Machine-learning estimates for known or invented materials (not calculations).

Within ML-DFT-r2SCAN, paired Gd-on-Ge and Ge-on-Gd antisites in tetragonal Gd8Ca4SiGe7 (I4/mmm) (charge: 0) is found to have an antisite pair formation energy (nearby sites) of 3.52 eV.

Within ML-DFT-r2SCAN, Cu and Zn on each other's sites in Cu6ZnO4 (I222) (charge: 0) is found to have an antisite pair formation energy (nearby sites) of 0.73 eV.

Within ML-DFT-r2SCAN, the Rh_Cu + Cu_Rh antisite pair in Rh$_{3}$Cu (Cmce, no. 64) (charge: 0) is found to have an antisite pair formation energy (nearby sites) of 0.04 eV.

The Fe–V antisite pair in ScZrVFe$_{3}$ (P6$_{3}$mc, no. 186) (charge: 0) was studied in ML-DFT-r2SCAN, where its antisite pair formation energy (nearby sites) equals 0.17 eV.

Within ML-DFT-r2SCAN, the Zr_In + In_Zr antisite pair in InZr$_{3}$N$_{2}$ (P6$_{3}$/mmc, no. 194) (charge: 0) is found to have an antisite pair formation energy (nearby sites) of 2.66 eV.

Within ML-DFT-r2SCAN, the In_Pt + Pt_In antisite pair in MnPt$_{9}$In$_{2}$ (P4/mmm, no. 123) (charge: 0) is found to have an antisite pair formation energy (nearby sites) of 0.81 eV.

Within ML-DFT-r2SCAN, the Ga_Si + Si_Ga antisite pair in Y$_{9}$Ga$_{12}$Si$_{4}$Ge$_{8}$ (Im$\bar{3}$m, no. 229) (charge: 0) is found to have an antisite pair formation energy (nearby sites) of 0.23 eV.

Within ML-DFT-r2SCAN, the Si_Cu + Cu_Si antisite pair in Cu$_{3}$Si (Pmmm, no. 47) (charge: 0) is found to have an antisite pair formation energy (nearby sites) of 0.94 eV.

Within ML-r2SCAN+rVV10, the S_Si + Si_S antisite pair in Si$_{2}$S$_{3}$ (Pnma, no. 62) (charge: 0) is found to have an antisite pair formation energy (nearby sites) of 4.11 eV.

The Ga_Si + Si_Ga antisite pair in Tb$_{2}$GaSi (P2$_{1}$/m, no. 11) (charge: 0) was studied in ML-DFT-r2SCAN, where its antisite pair formation energy (nearby sites) equals 0.14 eV.

The W_Sc + Sc_W antisite pair in Sc$_{2}$WO$_{6}$ (P2/c, no. 13) (charge: 0) was studied in ML-DFT-r2SCAN, where its antisite pair formation energy (nearby sites) equals 1.74 eV.

Within ML-DFT-r2SCAN, Co and Na on each other's sites in CoNaP (P4/nmm) (charge: 0) is found to have an antisite pair formation energy (nearby sites) of 3.05 eV.

The Eu_Ta + Ta_Eu antisite pair in EuTaC (P6$_{3}$/mmc, no. 194) (charge: 0) was studied in ML-DFT-r2SCAN, where its antisite pair formation energy (nearby sites) equals 4.09 eV.

Within ML-DFT-r2SCAN, the B_Ge + Ge_B antisite pair in TaV$_{7}$GeB$_{6}$ (I4/mcm, no. 140) (charge: 0) is found to have an antisite pair formation energy (nearby sites) of 2.50 eV.

Within ML-DFT-r2SCAN, Ge and Mg on each other's sites in MgGeAs2 (P-4m2) (charge: 0) is found to have an antisite pair formation energy (nearby sites) of 0.63 eV.

Within ML-DFT-r2SCAN, the Zn_Ga + Ga_Zn antisite pair in Co$_{3}$ZnGa$_{2}$ (P4/mmm, no. 123) (charge: 0) is found to have an antisite pair formation energy (nearby sites) of 0.16 eV.

Within ML-r2SCAN+U, O and Zn on each other's sites in Ti4Zn2O (Fd-3m) (charge: 0) is found to have an antisite pair formation energy (nearby sites) of 2.59 eV.

Within ML-DFT-r2SCAN, the Mg_Cu + Cu_Mg antisite pair in CaMgCuF$_{6}$ (P$\bar{3}$1c, no. 163) (charge: 0) is found to have an antisite pair formation energy (nearby sites) of 0.20 eV.

Within ML-DFT-r2SCAN, the Y_Ge + Ge_Y antisite pair in Y$_{5}$Ge$_{2}$O$_{12}$ (C2/m, no. 12) (charge: 0) is found to have an antisite pair formation energy (nearby sites) of 1.89 eV.

The Hf_Sr + Sr_Hf antisite pair in Sr$_{4}$HfO$_{6}$ (R$\bar{3}$c, no. 167) (charge: 0) was studied in ML-DFT-r2SCAN, where its antisite pair formation energy (nearby sites) equals 2.58 eV.

Within ML-DFT-r2SCAN, the Mo_Ba + Ba_Mo antisite pair in BaMo$_{2}$O$_{6}$ (C2/c, no. 15) (charge: 0) is found to have an antisite pair formation energy (nearby sites) of 4.99 eV.

The In_Pt + Pt_In antisite pair in LaPtIn (P$\bar{6}$2m, no. 189) (charge: 0) was studied in ML-DFT-r2SCAN, where its antisite pair formation energy (nearby sites) equals 1.44 eV.

The N_Te + Te_N antisite pair in C$_{14}$H$_{28}$Lu$_{3}$N$_{6}$Te$_{20}$P$_{4}$ (P$\bar{1}$, no. 2) (charge: 0) was studied in ML-r2SCAN+rVV10, where its antisite pair formation energy (nearby sites) equals 2.33 eV.

Within ML-DFT-r2SCAN, the Sr_Ga + Ga_Sr antisite pair in SrIrGa$_{2}$ (Pmmn, no. 59) (charge: 0) is found to have an antisite pair formation energy (nearby sites) of 2.59 eV.

The Hg_Sr + Sr_Hg antisite pair in HgSr$_{2}$GaO$_{4}$F (I4/mcm, no. 140) (charge: 0) was studied in ML-DFT-r2SCAN, where its antisite pair formation energy (nearby sites) equals 2.04 eV.

The As–V antisite pair in VAs$_{2}$ (P6$_{2}$22, no. 180) (charge: 0) was studied in ML-DFT-r2SCAN, where its antisite pair formation energy (nearby sites) equals 4.02 eV.

Within ML-DFT-r2SCAN, the Pt_Pd + Pd_Pt antisite pair in Cr$_{2}$Pd$_{6}$Pt (Fmmm, no. 69) (charge: 0) is found to have an antisite pair formation energy (nearby sites) of -0.05 eV.

In and Zr on each other's sites in ZrIn2 (I4/mmm) (charge: 0) was studied in ML-DFT-r2SCAN, where its antisite pair formation energy (nearby sites) equals 1.80 eV.

Within ML-DFT-r2SCAN, the Pd_Sc + Sc_Pd antisite pair in PdScCu$_{2}$ (P4/mmm, no. 123) (charge: 0) is found to have an antisite pair formation energy (nearby sites) of 1.32 eV.

Within ML-DFT-r2SCAN, the Co_Si + Si_Co antisite pair in La$_{2}$Co$_{3}$Si$_{5}$ (Ibam, no. 72) (charge: 0) is found to have an antisite pair formation energy (nearby sites) of 1.09 eV.

Within ML-DFT-r2SCAN, the Mo_Cd + Cd_Mo antisite pair in CdMoN$_{2}$ (P6$_{3}$mc, no. 186) (charge: 0) is found to have an antisite pair formation energy (nearby sites) of 5.35 eV.

The carbon–manganese anti-site defect pair in Mn$_2$C (Fddd, orthorhombic) (charge: 0) was studied in ML-DFT-r2SCAN, where its antisite pair formation energy (nearby sites) equals 5.68 eV.